Machine-learning estimates, not calculations

surrogate HSE06 run on 4H-SiC, F_C-K_Si complex finished: binding energy of the pair in charge state +2 = 4.41 eV